Machine-learning estimates, not calculations

crystal  space group  case  theory  result
hafnon, HfSiO4  -  complex of Cu at a Hf site and Se replacing an O atom  ML-HSE06  binding energy (positive if they attract) (Cu_Hf(0) + Se_O(+2) → Cu_Hf–Se_O(+2)) 3.87 eV
quartz-type GeO2  -  complex of a C_O substitution and a vacant O site  surrogate HSE06  binding energy (positive if they attract) (C_O(0) + v_O(+2) → C_O–v_O(+2)) 0.81 eV
bixbyite Y2O3  -  Sc replacing an Y atom beside Na on the Y site  ML-HSE06  defect-pair binding energy for Na_Y(0) + Sc_Y(0) → Na_Y–Sc_Y(0) 0.45 eV
rutile TiO2  P42/mnm  B on Ti's site next to interstitial Co  ML-estimated HSE06  binding energy (positive if they attract) (B_Ti(-1) + Co_i(+2) → B_Ti–Co_i(+1)) 0.9 eV
zinc-blende GaSb  -  Cl-on-Sb substitution directly beside substitutional Lu on the Ga site  estimated HSE06  binding energy (positive if they attract) (Fermi level at the valence band's top) 0.54 eV
2H-WSe2  -  N_i-Na_i complex  surrogate HSE06  binding energy associated with N_i(-1) + Na_i(+1) → N_i–Na_i(0) 0.89 eV
cubic ZnSe  -  Ge in place of one Zn atom next to a vacancy on the Se site  ML-HSE06  energy released by the reaction Ge_Zn(+2) + v_Se(0) → Ge_Zn–v_Se(+2) 0.92 eV
diamond  -  nearest-neighbour configuration of the Li_i defect and one N atom in place of a host C atom  estimated HSE06  charge-neutral pair binding energy 3.65 eV
bixbyite In2O3  -  nearest-neighbor pair of a Co interstitial and substitutional La on the In sublattice  ML-HSE06  binding energy associated with La_In(0) + Co_i(+3) → La_In–Co_i(+3) 0.2 eV
monoclinic ZrO2  -  nearest-neighbor pair of a Na atom at an interstitial site and a Mn interstitial  ML-predicted HSE06  binding energy at E_F = the host's own trapped hole's level -0.47 eV
β-Ga2O3  -  Ba at a Ga site next to F at an O site  ML-estimated HSE06  neutral complex dissociation energy 4.01 eV
quartz (SiO2)  P3221  S on O's site next to interstitial C  estimated HSE06  binding energy (positive if they attract) (S_O(0) + C_i(-1) → S_O–C_i(-1)) 0.97 eV